# Approximate values from a learned model for real and hypothetical materials (not first-principles results)

Task: estimate the ML-r2SCAN with HSE06 band edges result for the point defect V_Se in AlSe₂O₅F in P2/c (at the defect's most favorable μ limit) (remark: further charges may be stable).
Answer: defect formation energy at mid-gap 4.02 eV

Task: estimate the ML-r2SCAN with HSE06 band edges result for the point defect Sr_Se in Na₃VO₃Se in R3c (at the defect's most favorable μ limit) (remark: further charges may be stable).
Answer: defect formation energy at mid-gap 3.09 eV

Q: What does ML-r2SCAN with HSE06 band edges give for Mo on Sc's site in Sc2Mo3O12 in Pbcn (in the growth that favours it most) (remark: further charges may be stable)?
A: The defect formation energy at mid-gap is 0.08 eV.

Task: estimate the ML-r2SCAN with HSE06 band edges result for the point defect O_F in Bi₁₁AsF₃₆ in C2 (at the defect's most favorable μ limit) (remark: further charges may be stable).
Answer: defect formation energy at mid-gap 0.72 eV

Q: What does ML-r2SCAN with HSE06 band edges give for the point defect V_La in LaCsOTe in P4/nmm (at the defect's most favorable μ limit) (remark: further charges may be stable)?
A: The defect formation energy at mid-gap is 2.28 eV.

Q: What does ML-r2SCAN+rVV10 with HSE06 band edges give for the point defect As_P in LiP₁₅ in P1̄ (at the defect's most favorable μ limit) (remark: further charges may be stable)?
A: The defect formation energy at mid-gap is -0.07 eV.

Q: What does ML-r2SCAN+rVV10 with HSE06 band edges give for the point defect Hᵢ in CdS (cadmium sulfide) in P6₃mc (at the defect's most favorable μ limit) (remark: further charges may be stable)?
A: The defect formation energy at mid-gap is 1.29 eV.

Task: estimate the ML-r2SCAN+rVV10 with HSE06 band edges result for Mg vacancy in Li2MgZnPN in P-1 (in the growth that favours it most) (remark: further charges may be stable).
Answer: defect formation energy at mid-gap 1.71 eV

Task: estimate the ML-r2SCAN+rVV10 with HSE06 band edges result for the point defect Se_Ge in Ag₂GeTe₂Se in P1̄ (at the defect's most favorable μ limit) (remark: further charges may be stable).
Answer: defect formation energy at mid-gap 1.35 eV

Q: What does ML-r2SCAN with HSE06 band edges give for Th vacancy in CsTh2AsP2 in P-3m1 (in the growth that favours it most) (remark: further charges may be stable)?
A: The defect formation energy at mid-gap is 3.69 eV.

Task: estimate the ML model of the study of a defect (r2SCAN+rVV10, against HSE06's band edges, with one trapped carrier's self-interaction removed) result for the point defect Rh_Ga in Bi₃GaTe₆ in P31m (remark: further charges may be stable).
Answer: defect formation energy at mid-gap under the most favorable growth conditions 0.96 eV

Q: What does ML-r2SCAN with HSE06 band edges give for the point defect Pᵢ in BaSi₇P₁₀ in P1 (at the defect's most favorable μ limit) (remark: further charges may be stable)?
A: The defect formation energy at mid-gap is 1.31 eV.

Task: estimate the ML-r2SCAN with HSE06 band edges result for the point defect Hᵢ in P₂Te₂O₉ in Cc (at the defect's most favorable μ limit) (remark: further charges may be stable).
Answer: defect formation energy at mid-gap 0.65 eV

Task: estimate the ML-r2SCAN with HSE06 band edges result for the point defect V_O in perovskite ScRhO₃ (at the defect's most favorable μ limit) (remark: further charges may be stable).
Answer: defect formation energy at mid-gap 2.09 eV

Task: estimate the ML-r2SCAN+rVV10 with HSE06 band edges result for the point defect As_Bi in Bi₂Te₃ (bismuth telluride) in Fddd (at the defect's most favorable μ limit) (remark: further charges may be stable).
Answer: defect formation energy at mid-gap 0.22 eV

Task: estimate the ML-r2SCAN+rVV10 with HSE06 band edges result for the point defect O_N in Ba₃SbN in P6₃/mmc (at the defect's most favorable μ limit) (remark: further charges may be stable).
Answer: defect formation energy at mid-gap -0.25 eV

Task: estimate the ML-r2SCAN with HSE06 band edges result for the point defect Ni_Mg in MgTiO₃ (magnesium titanate) in R3̄ (at the defect's most favorable μ limit) (remark: further charges may be stable).
Answer: defect formation energy at mid-gap 0.03 eV

Task: estimate the ML model of the study of a defect (r2SCAN, against HSE06's band edges) result for the point defect Pdᵢ in LaLuO₃ (lanthanum lutetium oxide) in Cm (remark: further charges may be stable).
Answer: defect formation energy at mid-gap under the most favorable growth conditions 3.23 eV

Q: What does ML-r2SCAN+rVV10 with HSE06 band edges give for the point defect Mg_Ga in CdGa₄Sb₄Se in R3m (at the defect's most favorable μ limit) (remark: further charges may be stable)?
A: The defect formation energy at mid-gap is 0.83 eV.

Task: estimate the ML-r2SCAN+rVV10 with HSE06 band edges result for the point defect Mg_In in CdInAsS in R3m (at the defect's most favorable μ limit) (remark: further charges may be stable).
Answer: defect formation energy at mid-gap 1.16 eV

Q: What does ML-r2SCAN with HSE06 band edges give for the point defect Cl_O in BaO (barium oxide) in Fm3̄m (at the defect's most favorable μ limit) (remark: further charges may be stable)?
A: The defect formation energy at mid-gap is -0.33 eV.

Q: What does ML-r2SCAN with HSE06 band edges give for the point defect Tm_Y in SrYF₅ in C2/c (at the defect's most favorable μ limit) (remark: further charges may be stable)?
A: The defect formation energy at mid-gap is -0.03 eV.

Q: What does ML-r2SCAN with HSE06 band edges give for the point defect Mg_Cu in Cu₃PSe₃S in Cm (at the defect's most favorable μ limit) (remark: further charges may be stable)?
A: The defect formation energy at mid-gap is 1.08 eV.

Task: estimate the ML model of the study of a defect (r2SCAN+rVV10, against HSE06's band edges) result for the point defect Clᵢ in As₈S₉ in P2/c (remark: further charges may be stable).
Answer: defect formation energy at mid-gap under the most favorable growth conditions 1.29 eV

Q: What does an ML model of the study of a defect (r2SCAN+rVV10, against HSE06's band edges, with one trapped carrier's self-interaction removed) give for the point defect Hg_As in As₂S₃ (arsenic trisulfide) in P1̄ (remark: further charges may be stable)?
A: The defect formation energy at mid-gap under the most favorable growth conditions is 0.93 eV.

Q: What does ML-r2SCAN+rVV10 with HSE06 band edges give for the point defect V_S in GaS (gallium(II) sulfide) in P6₃/mmc (at the defect's most favorable μ limit) (remark: further charges may be stable)?
A: The defect formation energy at mid-gap is 1.67 eV.

Task: estimate the ML-r2SCAN+rVV10 with HSE06 band edges result for the point defect Co_Te in Ca₅MnTe₆ in C2/m (at the defect's most favorable μ limit) (remark: further charges may be stable).
Answer: defect formation energy at mid-gap 3.23 eV

Q: What does ML-r2SCAN+rVV10 with HSE06 band edges give for the point defect Teᵢ in Mg₂TeO in Cm (at the defect's most favorable μ limit) (remark: further charges may be stable)?
A: The defect formation energy at mid-gap is 2.58 eV.

Task: estimate the ML-r2SCAN with HSE06 band edges result for the point defect Cl_O in X1 phase yttrium orthosilicate (at the defect's most favorable μ limit) (remark: further charges may be stable).
Answer: defect formation energy at mid-gap 1.17 eV

Task: estimate the ML-r2SCAN with HSE06 band edges result for Sn on In's site in BaIn2SnP4 in I-42m (in the growth that favours it most) (remark: further charges may be stable).
Answer: defect formation energy at mid-gap 0.11 eV

Task: estimate the ML model of the study of a defect (r2SCAN, against HSE06's band edges, with one trapped carrier's self-interaction removed) result for the point defect Naᵢ in Lu₂O₂(O₂) in C2/m (remark: further charges may be stable).
Answer: defect formation energy at mid-gap under the most favorable growth conditions 2.13 eV